Q: What does ML-r2SCAN+rVV10 with HSE06 band edges give for Cr(110) on Si2N2O(110) (sinoite structure)?
A: The barrier height ΦBn is 3.76 eV.

Q: What does ML-r2SCAN+rVV10 with HSE06 band edges give for the NaF(110) (rock salt structure)/Sn(100) interface?
A: The barrier height ΦBn is 3.46 eV.

Task: estimate the ML-r2SCAN+rVV10 with HSE06 band edges result for K(110) on ZnF2(110) (rutile structure).
Answer: barrier height ΦBn 0.22 eV

Q: What does ML-r2SCAN+rVV10 with HSE06 band edges give for Tl(0001) on CaWO4(001) (scheelite structure)?
A: The barrier height ΦBn is 0.81 eV.